Q: What does ML-r2SCAN+rVV10 give for rhombohedral bismuth(III) carbonate in No. 160?
A: The estimated E_gap is 3.93 eV.

Task: estimate the ML-DFT-HSE06 result for the orthorhombic H19C18O8 (112) surface in No. 71 (from the bulk band edges).
Answer: valence band maximum below the vacuum level 6.25 eV

Task: estimate the ML-r2SCAN+rVV10 result for triclinic C24H20Cd2Cl2B12O2 in No. 2.
Answer: effective mass of holes 4.6 m_e

Task: estimate the ML-r2SCAN+rVV10 result for amorphous C-N-Si-H (23 at.% N, 19 at.% Si and 10 at.% H, balance C, ρ = 2.419 g/cm³) (remark: a learned potential made the glass).
Answer: modulus of elasticity 196 GPa

Q: What does ML-DFT-r2SCAN give for Bi3Rh on an a-ZrO2 substrate (remark: a learned potential made the glass)?
A: The rigid work of separation is 0.13 J/m².

Q: What does ML-r2SCAN+rVV10 give for monoclinic ordered Mg2Ga2Te2.5S2.5 in No. 5?
A: The effective mass of holes is 0.96 m_e.

Q: What does ML-r2SCAN+U+rVV10 give for Tl2MgMnBr6 in P-1?
A: The CBM effective mass is 0.69 m_e.

Q: What does ML-DFT-r2SCAN give for amorphous Te0.6Mg0.24Y0.16O1.68 (remark: a learned potential made the glass)?
A: The estimated E_g including tail states is 2.73 eV.

Q: What does ML-DFT-r2SCAN give for a-SiO2/(Sc,Ca)O_x/a-HfO2 (Sc:Ca = 75:25 in the interlayer) (remark: a learned potential made the glass; this method failed a lab check; the HfO2 is largely crystalline)?
A: The ΔV_T is -0.333 V.

Task: estimate the ML-HSEsol result for MgGa4Te7 in C2.
Answer: enthalpy of formation -0.50 eV/atom

Q: What does ML-r2SCAN+rVV10 with HSE06 band edges give for P2/c GdTaO4(010) on C2/m Ga2O3(100) (remark: 4f levels left out)?
A: The barrier height for holes going from the film to the substrate is -0.47 eV.

Task: estimate the ML-DFT-HSE06 result for BaMnPdO3 in P-4.
Answer: estimated E_gap 1.32 eV

Task: estimate the ML-HSE06, on the structure from r2SCAN+U+rVV10 result for rhombohedral Cs9In5Si7O26 in No. 146.
Answer: ion-clamped dielectric constant 2.78

Task: estimate the ML-r2SCAN+rVV10 result for a stack of two ZrTaS4 monolayers (remark: this method failed a lab check).
Answer: work of adhesion 0.320 J/m²

Task: estimate the ML-DFT-r2SCAN result for tetragonal ordered CaAu2In0.5Ga1.5 in No. 115.
Answer: enthalpy of formation -0.58 eV/atom

Task: estimate the ML-r2SCAN+rVV10 with HSE06 band edges result for a cubic AuZn(110)/orthorhombic BeSiN2(010) stack (remark: this method failed a lab check).
Answer: Schottky barrier height for electrons 3.68 eV

Q: What does ML-DFT-r2SCAN give for the orthorhombic CsGeOCl (110) surface in No. 33?
A: The valence band maximum below the vacuum level is 4.16 eV.

Q: What does ML-DFT-r2SCAN give for Ta and Pt on each other's sites in TaPdPt6 in P4/mmm (charge: 0)?
A: The ΔE for site exchange of a nearby atom pair is 1.55 eV.

Task: estimate the ML model of a learned potential result for amorphous SiScYOxNy (Si:Sc:Y = 62:34:4, O:N = 94:6).
Answer: density (d) 2.87 g/cm^3

Task: estimate the ML-DFT-r2SCAN result for trigonal Rb2Hf6N9 in No. 162.
Answer: bulk modulus 111 GPa

Task: estimate the ML-DFT-r2SCAN result for BZr4Ru in Pmma.
Answer: bulk modulus 135 GPa

Task: estimate the ML-r2SCAN+rVV10 with HSE06 band edges result for the S_Ge defect in tetragonal Na2ZnGeS4 in No. 82 (in the growth regime where the defect forms most readily) (remark: further charges may be stable).
Answer: formation energy with the Fermi level at midgap 2.27 eV

Q: What does ML-r2SCAN+rVV10 give for LiCrP2Se6 in P-42m?
A: The bulk modulus is 24.8 GPa.

Task: estimate the ML-GW (G0W0 from r2SCAN) result for Na2Al2Ge3O10·3H2O in Cc.
Answer: estimated E_gap 7.36 eV

Task: estimate the ML-DFT-r2SCAN result for Zr2Co2Pd in P4/mbm.
Answer: G-modulus 56 GPa

Q: What does ML-DFT-r2SCAN give for Pd as a dilute alloying solute in fcc elemental silver?
A: The solution energy relative to the elemental solute is -0.22 eV.

Q: What does ML-HSE06 + SOC give for the Si0.59375Ge0.28125Sn0.125/MgSe interface grown on Si0.75Ge0.25(001) (remark: this method failed a lab check)?
A: The barrier height for holes going from the first layer to the second layer is 2.00 eV.

Q: What does ML-r2SCAN+rVV10 give for bilayer Cr3Se4 (remark: this method failed a lab check)?
A: The work of adhesion is 0.368 J/m².

Task: estimate the ML-r2SCAN+rVV10 with HSE06 band edges result for a tetragonal InGaP2(100) [zincblende (110)]/α-Ge3N4(10-10) junction.
Answer: barrier height for holes going from the film to the substrate 1.02 eV

Q: What does ML-HSE06 + SOC give for the In0.25Al0.5625Ga0.1875As0.5Sb0.5/AlAs0.125Sb0.875 interface grown on AlSb(110) (remark: this method failed a lab check)?
A: The barrier height for electrons going from the first layer to the second layer is 0.64 eV.

Task: estimate the ML-r2SCAN+rVV10 result for the Ca–Hg exchange defect in trigonal ordered Ba1.5Ca1.5HgTe4 in No. 156 (charge: 0).
Answer: ΔE for site exchange of a nearby atom pair 0.73 eV

Q: What does ML-r2SCAN+rVV10 give for Ag2BiPS4 in P21?
A: The effective mass of holes is 1.08 m_e.